Compound, Symmetry, Method, Vibrational free energy (50 K) [meV/atom]
ThAg₂Si₂, "I4/mmm, #139", ML-r2SCAN, 30.5